# Properties predicted by machine learning for known or invented materials (not calculations)

## SrZnAs2 in I4/mmm
ML-r²SCAN results
bulk modulus: 55 GPa

## Ta8NbNi3Pd4 in Cm
ML-r²SCAN results
bulk modulus: 218 GPa

## In11Bi2Te4S4 in C2/m
ML-r²SCAN+D4 results
bulk modulus: 37 GPa

## CaY6Bi2BaS6 in Fm-3m
ML-r²SCAN+rVV10 results
bulk modulus: 73 GPa

## BaSr2As6 in P-31m
ML-r²SCAN results
bulk modulus: 38 GPa

## RbNa2PO4 in Pmn2_1
ML-r²SCAN results
bulk modulus: 47 GPa

## VCr3Ga6Fe3Pt14 in P4/mmm
ML-r²SCAN results
bulk modulus: 206 GPa

## Fe8Ni2Ag2H6O19 in Cmcm
ML-r²SCAN+U results
bulk modulus: 134 GPa